Machine-learning estimates, not calculations

Pm-3m KMgF3(100) on I4/mmm SrO2(001) by ML-r2SCAN+rVV10 → interfacial work of separation 0.45 J/m²
V3Sn(110) (Pm-3n) covered by silver(110) (Fm-3m) by ML-r2SCAN+rVV10 → interfacial work of separation 3.46 J/m²
CaIn2P2(10-10) (P63/mmc) covered by actinium(110) (Fm-3m) by ML-r2SCAN+rVV10 (remark: this method failed a lab check: work of separation) → interfacial work of separation 1.47 J/m²
zirconium monosilicide (001) (Cmcm) covered by copper(II) sulfide (0001) (P63/mmc) by ML-r2SCAN+rVV10 → interfacial work of separation 2.14 J/m²
lanthanum scandate (001) (Pnma) covered by titanium nitride (100) (Fm-3m) by ML-r2SCAN+rVV10 (remark: this method failed a lab check: work of separation) → interfacial work of separation 1.18 J/m²
Fm-3m VN(100) on Immm Na2PtO2(010) by ML-r2SCAN+rVV10 (remark: this method failed a lab check: work of separation) → interfacial work of separation 0.98 J/m²
Cmcm LaRh(010) on Fm-3m Na2Se(111) by ML-r2SCAN+rVV10 (remark: this method failed a lab check: work of separation) → interfacial work of separation 0.58 J/m²
barium titanate (11-20) (R3m) covered by La2TiO5(001) (Pnma) by ML-r2SCAN+rVV10 → interfacial work of separation 1.61 J/m²
Fm-3m ThO2(110) on P4/nmm LaOBr(001) by ML-r2SCAN+rVV10 → interfacial work of separation 0.38 J/m²
calcium metaniobate (100) (Pbcn) covered by LaPt2(110) (Fd-3m) by ML-r2SCAN+rVV10 (remark: this method failed a lab check: work of separation) → interfacial work of separation 1.75 J/m²
strontium selenide (100) (Fm-3m) covered by LuRh2(111) (Fd-3m) by ML-r2SCAN+rVV10 (remark: this method failed a lab check: work of separation) → interfacial work of separation 1.43 J/m²
PtCoO2(0001) (R-3m) covered by hafnium tritelluride (001) (P21/m) by ML-r2SCAN+rVV10 → interfacial work of separation 2.91 J/m²
calcium pyroniobate (110) (Fd-3m) covered by Mo3Te4(10-11) (R-3) by ML-r2SCAN+rVV10 (remark: this method failed a lab check: work of separation) → interfacial work of separation 0.39 J/m²
cobalt monoboride (210) (Pnma) covered by beryllium(0001) (P63/mmc) by ML-r2SCAN+rVV10 → interfacial work of separation 3.86 J/m²
gold(001)–titanium monosilicide (210) interface by ML-r2SCAN+rVV10 (remark: this method has passed no lab check, and failed one on pairs that react) → interfacial work of separation 2.48 J/m²
cadmium telluride (100) (F-43m) covered by ZrRu(100) (Pm-3m) by ML-r2SCAN+rVV10 (remark: this method failed a lab check: work of separation) → interfacial work of separation 2.6 J/m²
SrCu2O2(100) (I41/amd) covered by aluminum arsenide (110) (F-43m) by ML-r2SCAN+rVV10 → interfacial work of separation 0.7 J/m²
gold(I) bromide (001) (P42/ncm) covered by germanium telluride (100) (Fm-3m) by ML-r2SCAN+rVV10 → interfacial work of separation 0.28 J/m²
beryllium aluminate (100) (Pnma) covered by La4Ti3O12(01-12) (R-3) by ML-r2SCAN+rVV10 → interfacial work of separation 2.38 J/m²
aluminum(111)–Ta-terminated ditantalum nitride (0001) interface by ML-r2SCAN+rVV10 (remark: this method has passed no lab check, and failed one on pairs that react) → interfacial work of separation 4.35 J/m²
strontium titanate (100) (Pm-3m) covered by niobium(110) (Im-3m) by ML-r2SCAN+rVV10 (remark: this method failed a lab check: work of separation) → interfacial work of separation 2.78 J/m²
Ag(001) on Si-ended La2SiO5(010) (X1 oxyorthosilicate structure) by ML-r2SCAN+rVV10 (remark: this method failed a lab check: a work of adhesion's change between two substrates) → interfacial work of separation 0.65 J/m²
Fm-3m TiC(100) on R-3m CuGaO2(01-12) by ML-r2SCAN+rVV10 (remark: this method failed a lab check: work of separation) → interfacial work of separation 1.8 J/m²
diiridium phosphide (100) (Fm-3m) covered by gold(111) (Fm-3m) by ML-r2SCAN+rVV10 → interfacial work of separation 3.1 J/m²
Ba2TiSi2O8(110) (P4bm) covered by Hf3Si2(111) (P4/mbm) by ML-r2SCAN+rVV10 (remark: this method failed a lab check: work of separation) → interfacial work of separation 1.85 J/m²
P63/mmc Tl(0001) on P-3m1 MgCl2(0001) by ML-r2SCAN+rVV10 (remark: this method failed a lab check: work of separation) → interfacial work of separation 0.24 J/m²
LaZn(110) (Pm-3m) covered by LiZn(111) (Fd-3m) by ML-r2SCAN+rVV10 → interfacial work of separation 1.43 J/m²
bismuth vanadate (010) (C2/c) covered by zirconium monosulfide (001) (P4/nmm) by ML-r2SCAN+rVV10 (remark: this method failed a lab check: work of separation) → interfacial work of separation 1.49 J/m²
zinc sulfide (110) (F-43m) covered by holmium monotelluride (100) (Fm-3m) by ML-r2SCAN+rVV10 (remark: this method failed a lab check: work of separation) → interfacial work of separation 0.63 J/m²
Te4O9(0001) (R-3) covered by LuIr2(111) (Fd-3m) by ML-r2SCAN+rVV10 (remark: this method failed a lab check: work of separation) → interfacial work of separation 3.48 J/m²
lanthanum oxide (0001) (P-3m1) covered by V3Ge(100) (Pm-3n) by ML-r2SCAN+rVV10 (remark: this method failed a lab check: work of separation) → interfacial work of separation 1.75 J/m²
lead(111)–tantalum pentoxide (111) interface by ML-r2SCAN+rVV10 (remark: this method failed a lab check: a work of adhesion's change between two substrates) → interfacial work of separation 0.41 J/m²